Estimated by a model fitted to DFT

Pm-3n V3Sb(100) on P-3m1 ThCu2P2(0001) by ML-estimated r²SCAN+rVV10 (remark: this method failed a lab check: work of separation) → interfacial work of separation 2.53 J m⁻²